Estimated by a model fitted to DFT

| crystal | functional | remark | work of separation [J/m²] |
|---|---|---|---|
| P-3m1 PdTe2(0001) on P-3m1 MgAl2C2(0001) | ML-estimated r2SCAN+rVV10 | this method failed a lab check: work of separation | 0.8 |
| Nb₆C₅(11-1)/Ho(10-11) junction | ML-estimated r2SCAN+rVV10 | - | 3.6 |
| F-43m BeS(111)B on P63/mmc InGaO3(10-10) | ML-estimated r2SCAN+rVV10 | - | 1.8 |
| TiSi₂(010) (Fddd)/monoclinic BiVO₄(110) junction | ML-estimated r2SCAN+rVV10 | this method failed a lab check: work of separation | 1.1 |
| Pm-3m NbIr3(110) on Pnma NaMgF3(001) | ML-estimated r2SCAN+rVV10 | this method failed a lab check: work of separation | 1.4 |
| LaCu₂(10-11)/BaNbO₃(110) junction | ML-estimated r2SCAN+rVV10 | - | 1.4 |
| P-6m2 TaN(11-20) on Fm-3m ScS(100) | ML-estimated r2SCAN+rVV10 | - | 2.1 |
| V₃S(101)/rhombohedral Al₂O₃(01-12) junction | ML-estimated r2SCAN+rVV10 | this method failed a lab check: work of separation | 2 |